Surrogate-model predictions

1. Cu2GeTe3(010) (Imm2)/BiAlO3(11-20) (R3c): ML-estimated r2SCAN+rVV10 (remark: this method failed a lab check: work of separation) W_sep 0.66 J/m²
2. Fm-3m Au(111) on Fm-3m HfC(100): ML-estimated r2SCAN+rVV10 W_sep 1.8 J/m²
3. Fm-3m DyH2(111) on F-43m AlSb(100): ML-estimated r2SCAN+rVV10 (remark: this method failed a lab check: work of separation) W_sep 1.25 J/m²
4. Be(0001) (P6_3/mmc)/Ta5B6(010) (Cmmm): ML-estimated r2SCAN+rVV10 W_sep 4.62 J/m²